A fitted model's guesses for real and hypothetical materials.

monoclinic C₁₀H₁₃BiBr₂O₂ in C2/c / ML-r²SCAN+rVV10 / hole mass 4.1 m_e